Calculated results with some random noise added

Calculations on the nearest-neighbour configuration of a single Ge atom replacing Al and an empty Al lattice site in wurtzite AlN with approximate HSE06 yield a E(-1/-2) − E_VBM of 2.41 eV.
With approximate HSE06, we obtain for one F atom in an interstitial position paired with the S-on-O substitution at nearest-neighbour distance in α-quartz SiO2 a ε(+1/0) − E_V of 2 eV.